Machine-learning estimates, not calculations

{"formula": "polar orthorhombic HfO2", "case": "nearest-neighbour configuration of a single Ti atom replacing Hf and the Na-on-Hf substitution", "xc": "ML-predicted HSE06", "remark": "shallow levels aren't counted", "transition level for +1/0 relative to the VBM [eV]": 0.71}
{"formula": "HfZrO4", "sg": "Pc", "case": "silicon at a hafnium site beside a gallium atom occupying an oxygen site, an ordered alloy", "xc": "ML-HSE06", "remark": "shallow levels aren't counted", "thermodynamic -1/-2 level above the valence band [eV]": 4.35}
{"formula": "wurtzite AlN", "sg": "P63mc", "case": "B_Al substitutional defect as a nearest neighbour of the Mn_i defect", "xc": "surrogate HSE06", "remark": "shallow levels aren't counted", "ε(+2/+1) above the valence band maximum [eV]": 2.02}
{"formula": "wurtzite GaN", "case": "complex of Br at a N site and P at a Ga site", "xc": "ML-HSE06", "remark": "shallow levels aren't counted", "transition level above valence band (+4/+2) [eV]": 1.53}
{"formula": "bixbyite In2O3", "sg": "Ia-3", "case": "nearest-neighbor pair of a vacancy on the O site and S in place of one O atom", "xc": "estimated HSE06", "remark": "shallow levels aren't counted", "transition level above valence band (+4/+2) [eV]": 0.95}
{"formula": "4H-SiC", "sg": "P63mc", "case": "1NN complex of the As-on-Si substitution with Ag on the Si sublattice", "xc": "estimated HSE06", "remark": "shallow levels aren't counted", "transition level for +1/0 relative to the VBM [eV]": 0.52}
{"formula": "cubic diamond (C)", "case": "O on C's site next to Y on C's site", "xc": "surrogate HSE06", "remark": "shallow levels aren't counted", "transition level above valence band (+2/+1) [eV]": 0.22}
{"formula": "sapphire (Al2O3)", "case": "Sr_Al-Cu_i pair", "xc": "ML-HSE06", "remark": "shallow levels aren't counted", "+1/0 level, VBM-referenced [eV]": 3.16}